compound; symmetry; case; method; remark; result
ordered Mg0.4Zn0.6Se; I-4m2, no. 119; Cr_Zn; ML-r²SCAN+rVV10 with HSE06 band edges; further charges may be stable; transition level above valence band (+1/0) 0.83 eV
melt-quenched amorphous Mg-Al-Sc-Si-O (cation ratio Mg:Al:Sc:Si = 30:27:21:22); -; -; ML-r2SCAN meta-GGA; a learned potential made the glass; formation energy -3.14 eV/atom